ML-r²SCAN+U shifted to the HSE06 gap predicts that Co₃OF₅ (space group No. 38) has a Δn at 589 nm of 0.39.